# Properties predicted by machine learning for materials that may not exist

Formula & Space group & Theory & Interband ε2 (2 eV) \\
\hline
Ta3NbC & C2/m & ML-r2SCAN meta-GGA & 21.8 \\